However they are worded, all statements below give machine-learned estimates of the named method's results, not calculations or measurements. Some random noise has been added.

Property: segregation energy (minimum dopant energy over interface sites minus its energy within the semiconductor); system: an extra Mo atom between lattice sites at the Be (hcp)/Ge(110) interface (remark: an idealized interface); surrogate r2SCAN value: about -3.12 eV.
Next is a single F interstitial at the junction of Zr3Au (relaxed from COD 1510331) and Si(110) (remark: an idealized interface), where surrogate r2SCAN puts the interface segregation energy at -1.3 eV.
As for a single Zr interstitial in the interfacial region of LaSe/SiGe(001) (remark: an idealized interface), the interfacial segregation energy with surrogate r2SCAN comes out at -2.2 eV.
Modelling Al at an interstitial site sitting between the Mg (hcp) film and the Ge(001) surface (remark: an idealized interface) with surrogate r2SCAN, one finds that the bulk-to-interface segregation energy is about -2.12 eV.
In the case of substitutional Sn on the Si site where Sb meets Si(001) (remark: an idealized interface), the segregation energy per dopant atom from surrogate r2SCAN is about -0.4 eV.
The entry for interstitial vanadium at the boundary between Ge(111) and a film of TiSi2 (remark: an idealized interface) records the surrogate r2SCAN best-site segregation energy (interface minus semiconductor interior) as about -3.8 eV.
